Neural-network predictions for possibly hypothetical materials.

We ran ML-r2SCAN on Sr6Ir3O14 (P3) (remark: without LO-TO splitting) and found that its top optical phonon is 750 cm⁻¹.